Cu$_3$Ir$_3$S$_8$ (R$\bar{3}$m) was studied in ML-r2SCAN meta-GGA, where its bulk elastic modulus equals 116 GPa.

Within ML-r²SCAN+rVV10, Li$_2$BiSe$_3$ (P$\bar{1}$) is found to have a bulk elastic modulus of 24.0 GPa.

Within ML-r²SCAN+rVV10, Rb2TaSCl5 (I4mm) is found to have a bulk elastic modulus of 17.4 GPa.

SbIr$_3$ (P6$_3$/mmc) was studied in ML-r2SCAN meta-GGA, where its bulk elastic modulus equals 270 GPa.

VMo5Al2 (P-4m2) was studied in ML-r2SCAN meta-GGA, where its bulk elastic modulus equals 225 GPa.

Within ML-r2SCAN meta-GGA, CaZn2SnF8 (P2/m) is found to have a bulk elastic modulus of 68 GPa.

Within ML-r2SCAN meta-GGA, BaZr$_2$O$_2$ (R$\bar{3}$m) is found to have a bulk elastic modulus of 120 GPa.

TaCrB3 (Cmcm) was studied in ML-r2SCAN meta-GGA, where its bulk elastic modulus equals 270 GPa.

Within ML-r²SCAN+rVV10, Ti$_2$Po$_3$Se (Pm) is found to have a bulk elastic modulus of 31.8 GPa.

BaLiV$_2$ZnF$_{13}$ (P4$_3$) was studied in ML-r²SCAN+U, where its bulk elastic modulus equals 37.8 GPa.

Na$_4$HgO$_3$ (Cc) was studied in ML-r2SCAN meta-GGA, where its bulk elastic modulus equals 41.0 GPa.

Within ML-r²SCAN+rVV10, Ba3Te2S (P-3m1) is found to have a bulk elastic modulus of 36.5 GPa.